Output of a DFT surrogate for materials that may not exist.

ZrAg/O-terminated diamond(110) interface by ML-r²SCAN with HSE06 band edges (remark: this method failed a lab check) -> electron Schottky barrier 3.41 eV
RhGa on InGaP2(110) by ML-r²SCAN with HSE06 band edges (remark: this method failed a lab check) -> electron Schottky barrier 0.84 eV
ruthenium diboride/3C-SiC(100) interface by ML-r²SCAN with HSE06 band edges (remark: this method failed a lab check) -> electron Schottky barrier 0.55 eV
Nb₃Sb/germanium(110) interface by ML-r²SCAN with HSE06 band edges (remark: this method failed a lab check) -> electron Schottky barrier 0.53 eV
Cr₃Ge/6H-SiC(0001) interface by ML-r²SCAN with HSE06 band edges (remark: this method failed a lab check) -> electron Schottky barrier 0.88 eV
rhodium/β-Ga₂O₃(100) interface by ML-r²SCAN with HSE06 band edges (remark: this method failed a lab check) -> electron Schottky barrier 0.70 eV
Ti₂Pd/c-BN(001) interface by ML-r²SCAN with HSE06 band edges (remark: this method failed a lab check) -> electron Schottky barrier 3.02 eV
YPb₃/3C-SiC(110) interface by ML-r²SCAN with HSE06 band edges (remark: this method failed a lab check) -> electron Schottky barrier 0.64 eV